Task: estimate the ML-r²SCAN+D3 result for a-Si0.13Te0.15Se0.72 (remark: a learned potential made the glass).
Answer: predicted band gap (tail states excluded) 1.51 eV

Q: What does ML-r²SCAN+D3 give for amorphous Sb21Ge21S58 (remark: a learned potential made the glass)?
A: The predicted band gap (tail states excluded) is 1.91 eV.

Q: What does ML-HSE give for a-Si0.15Sb0.41S0.44 (remark: a learned potential made the glass)?
A: The predicted band gap (tail states excluded) is 1.92 eV.

Task: estimate the ML-HSE result for amorphous tantalum silicon oxynitride (Si/(Ta+Si) = 0.46, N/(N+O) = 0.31) (remark: a learned potential made the glass).
Answer: predicted band gap Eg including band-tail states 3.27 eV

Task: estimate the ML-HSE result for a-Ga0.39Ta0.31Si0.3O1.96 (remark: a learned potential made the glass).
Answer: predicted band gap Eg including band-tail states 4.92 eV

Task: estimate the ML-r²SCAN result for amorphous Si58Al25Ti17 oxide (remark: a learned potential made the glass).
Answer: predicted band gap Eg including band-tail states 3.14 eV

Q: What does ML-r²SCAN+D3 give for a-As0.17Te0.83 (remark: a learned potential made the glass)?
A: The predicted band gap (tail states excluded) is 0.87 eV.

Q: What does ML-HSE give for amorphous Si20Ga7S73 (remark: a learned potential made the glass)?
A: The predicted band gap (tail states excluded) is 3.24 eV.

Q: What does ML-HSE give for a-La0.38Al0.34Ta0.28O1.78 (remark: a learned potential made the glass)?
A: The predicted band gap Eg including band-tail states is 5.24 eV.

Q: What does ML-r²SCAN+D3 give for amorphous As32Ge26Se20Te22 (remark: a learned potential made the glass)?
A: The predicted band gap (tail states excluded) is 1.19 eV.

Task: estimate the ML-r²SCAN result for amorphous silicon tantalum titanium oxynitride (Ta/(Si+Ta+Ti) = 0.12, Ti/(Si+Ta+Ti) = 0.09, N/(N+O) = 0.22) (remark: a learned potential made the glass).
Answer: predicted band gap Eg including band-tail states 2.27 eV

Task: estimate the ML-r²SCAN+D3 result for amorphous Ge51S39Se10 (remark: a learned potential made the glass).
Answer: predicted band gap (tail states excluded) 1.59 eV

Q: What does ML-HSE give for amorphous Ge23As12S65 (remark: a learned potential made the glass)?
A: The predicted band gap (tail states excluded) is 3.03 eV.

Task: estimate the ML-r²SCAN result for amorphous strontium silicon gallium oxynitride (Si/(Sr+Si+Ga) = 0.39, Ga/(Sr+Si+Ga) = 0.21, N/(N+O) = 0.29) (remark: a learned potential made the glass).
Answer: predicted band gap Eg including band-tail states 2.88 eV

Q: What does ML-r²SCAN give for amorphous La39Al35Ti26 oxynitride with 29% N (remark: a learned potential made the glass)?
A: The predicted band gap Eg including band-tail states is 2.71 eV.

Q: What does ML-r²SCAN give for amorphous silicon strontium magnesium oxynitride (Sr/(Si+Sr+Mg) = 0.18, Mg/(Si+Sr+Mg) = 0.05, N/(N+O) = 0.14) (remark: a learned potential made the glass)?
A: The predicted band gap Eg including band-tail states is 3.70 eV.